Surrogate-model predictions

Formula & System & Method & Association energy (isolated defects minus complex) for (Ga_Sr–Si_O)^{•••} formed from Ga_Sr^{•} + Si_O^{••} [eV] \\
\hline
tetragonal strontium titanium trioxide & Ga_Sr-Si_O associate & ML-predicted HSE06 hybrid DFT & 1.45 \\